LiHfNiAl intermetallic (#216) was studied in ML-r²SCAN shifted to the HSE06 gap, where its n(0) equals 4.55.
Within ML-r²SCAN shifted to the HSE06 gap, cesium barium fluoride (Cs6BaF8) (#225) is found to have a n(0) of 1.462.
calcium strontium manganese sulfide (CaSr2MnS4) (#63) was studied in ML-r²SCAN+rVV10 shifted to the HSE06 gap, where its n(0) equals 2.12.
MnHfI6 (P-31m) was studied in ML-r²SCAN+U+rVV10 shifted to the HSE06 gap, where its n(0) equals 2.25.
Within ML-r²SCAN+U shifted to the HSE06 gap, NiV2(BiH3)2O6 (#62) is found to have a n(0) of 2.21.
Within ML-r²SCAN+rVV10 shifted to the HSE06 gap, C22H12N2O2Co (#2) is found to have a n(0) of 2.06.
LuTa3O9 (Pnma) was studied in ML-r²SCAN shifted to the HSE06 gap, where its n(0) equals 2.19.
Within ML-r²SCAN shifted to the HSE06 gap, ZnAlAsSe (#160) is found to have a n(0) of 2.66.